Learned estimates of DFT results for materials that may not exist

YLaTe<sub>3</sub> in Pnma, no. 62
functional: ML-DFT (r2SCAN)
mass-specific isochoric heat capacity at 298 K: 0.199 J/(g K)

Ag<sub>4</sub>Fe in I4/m, no. 87
functional: ML-DFT (r2SCAN)
absorptive part of the interband relative permittivity at 3 eV: 6.08

In2NaPt in Pmn21
functional: ML-DFT (r2SCAN)
B/G ratio: 2.37

Ca<sub>2</sub>InS<sub>3</sub> in P-3m1, no. 164
functional: ML-r²SCAN+rVV10
Debye temperature T<sub>D</sub>: 376 K

K<sub>3</sub>BiO<sub>3</sub> in C2/m, no. 12
functional: ML-r²SCAN+rVV10 shifted to the HSE06 gap
n(589 nm): 1.85

Cs<sub>4</sub>RbRaAs<sub>3</sub>S<sub>9</sub> in Imm2, no. 44
functional: ML-r²SCAN+rVV10 shifted to the HSE06 gap
long-wavelength limit of the optical refractive index n<sub>∞</sub>: 2.05

CuTeSeCl in P21/c
functional: ML-r²SCAN+rVV10
centroid of the phonon DOS: 137 cm-1

CdCr<sub>2</sub>Po<sub>2</sub> in P-4m2, no. 115
functional: ML-DFT (r2SCAN)
Young's modulus (Y): 30.3 GPa

K<sub>4</sub>Au<sub>2</sub>BiSb in Amm2, no. 38
functional: ML-r²SCAN + SOC
spin splitting of the valence band: 10.73 meV

Rb2LiTaO4 in Cmc21
functional: ML-r²SCAN + SOC
spin splitting of the valence band: 1.91 meV

Li<sub>6</sub>Hg<sub>3</sub>Sb<sub>4</sub>S<sub>12</sub> in Pmmn, no. 59
functional: ML-r²SCAN + SOC
r²SCAN bandgap including SOC: 1.92 eV

Cu<sub>8</sub>MgS<sub>9</sub> in C2/c, no. 15
functional: ML-hybrid DFT (HSE06)
total magnetic moment per atom: 0.000 μB/atom

NaInSn<sub>3</sub> in Pnma, no. 62
functional: ML-HSE06+D3
crystal density: 6.09 g/cc

Sr2C3 in Fdd2
functional: ML-DFT (r2SCAN)
phonon free energy F<sub>ph</sub>(600 K): -64 meV atom⁻¹

FeCr<sub>2</sub>V<sub>3</sub>(AsO<sub>4</sub>)<sub>6</sub> in P1, no. 1
functional: ML-r²SCAN+U shifted to the HSE06 gap
zero-frequency electronic birefringence Δn(0): 0.069

LaRh<sub>5</sub>As<sub>2</sub> in Immm, no. 71
functional: ML-DFT (r2SCAN)
R(650 nm): 58.3 %

Na3Li2IO6 in C2/m
functional: ML-hybrid DFT (HSE06)
predicted smallest same-k valence-to-conduction gap with SOC: 4.40 eV

CAl<sub>3</sub> in Pmm2, no. 25
functional: ML-DFT (r2SCAN)
C<sub>11</sub>: 273 GPa

AlCrO<sub>4</sub> in Cmmm, no. 65, (131) surface
functional: ML-r²SCAN+U
tensile surface stress τ averaged over in-plane directions: 1.25 N/m

Ba<sub>2</sub>Nd<sub>6</sub>V<sub>5</sub>Ga<sub>4</sub>Re<sub>4</sub> in Immm, no. 71
functional: ML-DFT (r2SCAN)
visible light transmittance of a 10 nm film: 21.1 %

Ru2ZnSi in Fm-3m
functional: ML-DFT (r2SCAN)
unscreened free-electron (Drude) plasma energy: 7.14 eV

Ta<sub>3</sub>AlGa<sub>2</sub>O<sub>12</sub> in C2, no. 5
functional: ML-DFT (r2SCAN)
phonon free energy F<sub>ph</sub>(298 K): 51 meV atom⁻¹

Y2Au2Zn in I-42m
functional: ML-DFT (r2SCAN)
absorption cross section per particle volume (C<sub>abs</sub>/V) for a small sphere immersed in water, 700 to 1350 nm: 4.96 μm²/μm³

CdGeAs<sub>2</sub> (cadmium germanium arsenide) in I-42d, no. 122
functional: ML-DFT (r2SCAN)
magnitude of d<sub>h</sub>: 0.00 pC/N